| Compound | Space group | Functional | Remark | Highest Γ-point phonon frequency [cm^-1] |
|---|---|---|---|---|
| hexagonal Li$_3$Ca$_3$AlP$_4$ | P6$_3$mc, no. 186 | ML-r²SCAN+rVV10 | without LO-TO splitting | 470 |
| Sr2PtIrO6 | C2/m | ML-r²SCAN | without LO-TO splitting | 705 |
| rhombohedral Sr$_2$MoIrS$_6$ | R$\bar{3}$, no. 148 | ML-PBEsol+U | without LO-TO splitting | 393 |
| tetragonal CaV$_3$FeO$_9$ | P4/n, no. 85 | ML-PBEsol+U | without LO-TO splitting | 964 |